Surrogate-model predictions

With estimated HSE06, we obtain for the 1NN complex of interstitial H with Sc at a site normally held by Si in 4H-SiC (remark: shallow levels aren't counted) a 0/-2 level relative to the VBM of 2.62 eV.
With ML-predicted HSE06, we obtain for the Ga_i-Li_i complex in hexagonal GaN (remark: shallow levels aren't counted) a transition level above valence band (+2/0) of 2.95 eV.